Estimated by a model fitted to DFT

Formula & Functional & Remark & Result \\
\hline
film of tetragonal MoSi2 (001) on orthorhombic GeAsSe (001) & surrogate r2SCAN+rVV10 & this method failed a lab check: work of separation & separation work 0.6 J m-2 \\
Im-3m Na(110) on P63/mmc Zr(10-11) & surrogate r2SCAN+rVV10 & - & separation work 1.3 J m-2 \\
film of hexagonal close-packed Os (10-10) on hexagonal Hf5Al3N (10-10) & surrogate r2SCAN+rVV10 & - & separation work 5.1 J m-2 \\
film of tetragonal MoO2 (100) on zinc-blende BN (110) & surrogate r2SCAN+rVV10 & this method failed a lab check: work of separation & separation work 0.6 J m-2 \\
I4/mcm Mo2B(001) on Fm-3m LaN(100) & surrogate r2SCAN+rVV10 & this method failed a lab check: work of separation & separation work 3.7 J m-2 \\
film of hexagonal La (0001) on hexagonal Mn5Ge3 (10-10) & surrogate r2SCAN+rVV10 & - & separation work 2.5 J m-2 \\
film of β-Mn-type Mo3Al2C (100) on tetragonal BaTe2 (112) & surrogate r2SCAN+rVV10 & this method failed a lab check: work of separation & separation work 1.6 J m-2 \\
orthorhombic perovskite-structured YAlO3 (001) with a Cu3Au (111) overlayer & surrogate r2SCAN+rVV10 & this method failed a lab check: a work of adhesion's change between two substrates & ideal work of separation (W_sep) 1.1 J m-2 \\
film of rhombohedral As (0001) on orthorhombic Zr3AlN (021) & surrogate r2SCAN+rVV10 & - & separation work 2 J m-2 \\
R-3m AgScO2(11-20) on P21/m V2O5(001) & surrogate r2SCAN+rVV10 & - & separation work 0.6 J m-2 \\
film of tetragonal CdAs2 (100) on tetragonal La2O2Te (101) & surrogate r2SCAN+rVV10 & - & separation work 0.6 J m-2 \\
film of rhombohedral PdCoO2 (0001) on rhombohedral Sb2Te3 (0001) & surrogate r2SCAN+rVV10 & this method failed a lab check: work of separation & separation work 2.4 J m-2 \\